These calculated values have been blurred a little, so none is exact.

If approximate r2SCAN+rVV10 with HSE06 band edges is used for monoclinic BiScO3 (010) covered by cubic BaZrO3 (110), the resulting conduction band step from BiScO3 to BaZrO3 is 1.46 eV.
Approximate r2SCAN+rVV10 with HSE06 band edges predicts the conduction band step from SnO2 to Sn2S3 for tetragonal SnO2 (110) covered by orthorhombic Sn2S3 (001) to be about 1.17 eV.
Property: conduction band step from Ca2Ta2O7 to La2Zr2O7; system: cubic Ca2Ta2O7 (110) covered by cubic La2Zr2O7 (110); approximate r2SCAN+rVV10 with HSE06 band edges value: about -0.15 eV.
Next is orthorhombic Cd2GeAs4 (100) covered by orthorhombic Bi2O2S (110), where approximate r2SCAN+rVV10 with HSE06 band edges puts the conduction band step from Cd2GeAs4 to Bi2O2S at -0.18 eV.
The approximate r2SCAN+rVV10 with HSE06 band edges prediction for the conduction band step from Ca2Nb2O7 to LiTa3O8 of C2/c LiTa3O8(110) on Fd-3m Ca2Nb2O7(110) is 0.0 eV.
The entry for cubic MgO (100) covered by monoclinic Cu2GeS3 (010) records the approximate r2SCAN+rVV10 with HSE06 band edges conduction band step from MgO to Cu2GeS3 as -3.37 eV.
Entry for hexagonal BaTiSi3O9 (0001) covered by rhombohedral AgScO2 (0001): approximate r2SCAN+rVV10 with HSE06 band edges conduction band step from BaTiSi3O9 to AgScO2 = about -0.11 eV.
The approximate r2SCAN+rVV10 with HSE06 band edges data give the conduction band step from Bi4Ge3O12 to SiC for cubic Bi4Ge3O12 (110) covered by SiC (110) (F-43m) as -0.3 eV.
Approximate r2SCAN+rVV10 with HSE06 band edges conduction band step from WO3 to HfZrO4 for P-1 HfZrO4(001) [baddeleyite (001)] on P4/nmm WO3(001): about 5.05 eV.
In this work, the conduction band step from Ca2ZnN2 to As2Te3 for tetragonal Ca2ZnN2 (001) covered by monoclinic As2Te3 (201) at the approximate r2SCAN+rVV10 with HSE06 band edges level is -0.79 eV.
For cubic CuCl (111)A covered by trigonal HfS2 (0001), approximate r2SCAN+rVV10 with HSE06 band edges gives the conduction band step from CuCl to HfS2 as about -1.42 eV.
Here the conduction band step from PbSe to HfS2 for P-3m1 HfS2(0001) on Fm-3m PbSe(100) is given by approximate r2SCAN+rVV10 with HSE06 band edges as -0.20 eV.
We consider P-3m1 ZrS2(0001) on Pnma SrIn2O4(100), for which the approximate r2SCAN+rVV10 with HSE06 band edges conduction band step from SrIn2O4 to ZrS2 is about -1.26 eV.
Our approximate r2SCAN+rVV10 with HSE06 band edges estimate of the conduction band step from Ta3N5 to Ba3W2O9 for R-3c Ba3W2O9(01-12) on Cmcm Ta3N5(001) is about 0.70 eV.
The approximate r2SCAN+rVV10 with HSE06 band edges data give the conduction band step from CaTe to PrN for cubic CaTe (100) covered by cubic PrN (100) (remark: 4f levels left out) as -0.89 eV.
In the approximate r2SCAN+rVV10 with HSE06 band edges description of orthorhombic CdP2 (010) covered by tetragonal GdVO4 (110) (remark: 4f levels left out), the conduction band step from CdP2 to GdVO4 is -1.5 eV.
